Machine-learning estimates, not calculations

When Zn on Si's site next to a vacancy of N in Si2N2O (Cmc21) is calculated with estimated HSE06, the binding energy (attraction positive) for Zn_Si(-2) + v_N(-1) → Zn_Si–v_N(-3) is -0.75 eV. We ran ML-predicted HSE06 on an Y atom occupying a Ga site paired with a Co interstitial in beta-Ga2O3 and found that its complex binding energy, Y_Ga(0) + Co_i(+2) → Y_Ga–Co_i(+2) is -0.01 eV. We ran ML-estimated HSE06 on interstitial K beside a C atom occupying an O site in hexagonal La2O3 and found that its charge-conserving binding energy for C_O(+4) + K_i(+1) → C_O–K_i(+5) is -0.19 eV. We ran ML-estimated HSE06 on the Ti_Ca-N_i pair in CaF2 (Fm-3m) and found that its complex binding energy for total charge +1 is 2.16 eV. We ran surrogate HSE06 on a complex of Mo in place of one In atom and P on the As site in CuAu-type InGaAs2 (an ordered alloy) and found that its binding energy (positive if they attract) (between neutral defects) is 0.12 eV. When a nearest-neighbor pair of interstitial Li and a Be_Ge substitution in zinc-blende SiGe (an ordered alloy) is calculated with estimated HSE06, the complex binding energy, Be_Ge(-2) + Li_i(+1) → Be_Ge–Li_i(-1) is 0.83 eV. When a complex of a single F interstitial and the Ag_Hf substitutional defect at nearest-neighbour separation in polar orthorhombic HfO2 is calculated with estimated HSE06, the fixed-charge binding energy for Ag_Hf(-1) + F_i(0) → Ag_Hf–F_i(-1) is 1.24 eV. When the Sn_Zr substitutional defect in the first coordination shell of a vacancy on the O sublattice in monoclinic ZrO2 is calculated with surrogate HSE06, the binding energy, neutral complex from neutral partners is 1.98 eV. When Li substituting for Al immediately neighbouring substitutional Mg on the Al site in alpha-Al2O3 (R-3c) is calculated with ML-HSE06, the binding energy of the complex formed via Li_Al(+1) + Mg_Al(0) → Li_Al–Mg_Al(+1) is 0.74 eV. When Sc on W's site next to Zn on W's site in bulk 2H-WS2 is calculated with surrogate HSE06, the binding energy for Sc_W(-1) + Zn_W(0) → Sc_W–Zn_W(-1) is 0.58 eV. We ran ML-predicted HSE06 on F substituting for O next to a Zn_Mg substitution in MgO (Fm-3m) and found that its fixed-charge binding energy (q = +2) is -0.34 eV. When Ga on the Si site paired with a Zn_Si substitution in 4H-SiC is calculated with ML-predicted HSE06, the pair binding energy at total charge 0 is 0.28 eV.